# Learned estimates of DFT results for real and hypothetical materials (not calculations)

ML-r²SCAN+U run on CuUO3 (space group Pm-3m), Cu and U on each other's sites, charge: 0 finished: formation energy of a pair of neighbouring anti-site defects = 2.9 eV